Predictions of a model fitted to DFT for possibly hypothetical materials (not first-principles results)

When tetragonal HfNbZn2Sn4 (P4mm) is calculated with ML-r²SCAN, the volume is 20 Å³ per atom.
We ran ML-r²SCAN on hexagonal CsTb2BO5 (P63/mmc) and found that its electron polaron mass is 1.2 m_e.
When trigonal Na2CaO2 (P-3m1) is calculated with ML-r²SCAN+U shifted to the HSE06 gap, the refractive index at long wavelengths is 1.7.
We ran ML-r²SCAN on trigonal Cs2ZrAs2O6 (P-3m1) and found that its birefringence is 0.18.
When MnPd5Co4 (P4/mmm) is calculated with ML-r²SCAN, the magnetisation is 1.17 T.
When a native potassium interstitial in orthorhombic RbKSe (Pnma) (optimal growth conditions for forming the defect) is calculated with ML-r²SCAN+rVV10 with HSE06 band edges (remark: further charges may be stable), the formation energy with Fermi level at valence band top (charge 0) is 1.7 eV.
When Cu2CdSiS4 (Pmn21) (at 300 K) is calculated with ML-r²SCAN, the four phonon percent of heat carrying phonons scattering is 15.
We ran ML-r²SCAN on tetragonal Lu3GaCo5RuC4 (I4mm) and found that its reflectance (650 nm) is 54 %.